{"formula": "Hg2Cd3Se5", "sg": "I-4m2", "case": "vacant Se site", "xc": "ML-HSE06", "remark": "further charges may be stable", "E(+1/0) - E_VBM [eV]": 0.67}